# Output of a DFT surrogate for materials that may not exist (not first-principles results)

ML-DFT-r2SCAN run on La12Y2ScGa6Ag11 (Cmmm) finished: estimated energy band gap = 0.0 eV
ML-DFT-r2SCAN run on Mg4InSn (P2/c) finished: estimated energy band gap = 0.0 eV